# Estimates from a network trained on simulations for real and hypothetical materials (not first-principles results)

## lanthanum scandate/LaGa₀.₅Sc₀.₅O₃ heterostructure, pseudomorphic on SrTiO₃(001)
an ML model of a dielectric-dependent hybrid with spin–orbit coupling results
remark: this method failed a lab check
Ev(LaScO₃) - Ev(LaGa₀.₅Sc₀.₅O₃): 0.11 eV

## SrCu₂PdB (P4mm)
ML-DFT-r2SCAN results
resistivity ρ at 300 K: 15.4 micro-ohm cm

## Se₀.₄S₀.₃₃Sb₀.₂₇ glass
ML-r2SCAN+rVV10 results
remark: a learned potential made the glass
E-modulus: 18.0 GPa

## hexagonal zirconium diboride (101̄1)/cubic gallium phosphide (111)B junction, lattice match 2
ML-r2SCAN+rVV10 results
remark: this method failed a lab check
work of interfacial separation: 2.40 J/m^2